| Compound | Space group | Theory | Shear modulus [GPa] |
|---|---|---|---|
| FrZn4P3 | P-4m2 | ML-r2SCAN+rVV10 | 33 |
| Mn₂₂Si₅Bi₅ | Amm2 | ML-DFT-r2SCAN | 39 |
| Sr₁₅Nb₂Cr₅Sb₃O₃₅ | P4₂/mnm | ML-r2SCAN+U | 89 |
| Sr3Sn2As6P7 | P21/c | ML-r2SCAN+rVV10 | 22 |
| Cu2InAlSeS3 | P1 | ML-DFT-r2SCAN | 30 |
| Al₂V₁₂GaRh₆Au₃ | Pm3̄ | ML-DFT-r2SCAN | 85 |
| Sr₂PtC | Pmm2 | ML-DFT-r2SCAN | 20 |
| PbDyBi3Si3O13 | P-3 | ML-DFT-r2SCAN | 40 |
| Sr₉Cu₇H₅RuRh₃ | I4/m | ML-DFT-r2SCAN | 22 |
| Y₄Ni₃Ge | Pm | ML-DFT-r2SCAN | 28 |
| MgAg2Ga | P4/mmm | ML-DFT-PBEsol | 25 |
| KCrRhOS₂ | Imma | ML-DFT-r2SCAN | 34 |
| LiInF₄ | P2₁/c | ML-r2SCAN+U | 31 |
| Cs₂ThO₄Br₂ | P4₂/mnm | ML-r2SCAN+rVV10 | 13 |
| MgGaAl₂ZrN₅ | R3m | ML-DFT-r2SCAN | 108 |
| Bi8Te9 | R-3m | ML-r2SCAN+rVV10 | 19 |
| Ca₃Ir₂H₉ | P6₃/mmc | ML-DFT-r2SCAN | 34 |
| Mg5In2N4 | Cmce | ML-DFT-r2SCAN | 56 |
| Sr2Ca2GeTe2 | Fdd2 | ML-r2SCAN+rVV10 | 23 |
| Sr₈Pt₈Te₈SO₄₇ | P1 | ML-r2SCAN+rVV10 | 43 |
| K2MgO4 | Pnma | ML-r2SCAN+U | 19 |
| Co₃Pd₂Rh₆Be₂Al₃ | Pnma | ML-DFT-PBEsol | 94 |
| SrTiW | I4/mmm | ML-DFT-r2SCAN | 24 |
| Cs3PO3S | P21/m | ML-DFT-r2SCAN | 8 |